All values below are estimates from a machine-learned model of what the named method would give, not calculations or measurements. Some random noise has been added.

In the ML-estimated HSE description of B on the Si site adjacent to the H interstitial in zinc-blende Si0.5Ge0.5 (ordered alloy structure), the binding energy (positive if they attract) (between neutral defects) is 1.5 eV.
The value we adopt for the ML-estimated HSE pair binding energy (energy cost of separating the pair) for neutral pair from neutral constituents of the Co–Pt complex (Co_{i}–Pt_{i}) in c-BN is about 3.90 eV.
The entry for germanium (Ge) containing an extra Cl atom between lattice sites attached to a vacancy with one P on neighbouring lattice sites (remark: all defects neutral) records the ML-estimated HSE incremental interstitial binding energy as 3.1 eV.
The value we adopt for the ML-estimated HSE binding energy (positive if they attract) (between neutral defects) of Re on Si's site next to Re on Si's site in diamond cubic Si (Fd-3m) is 1.7 eV.
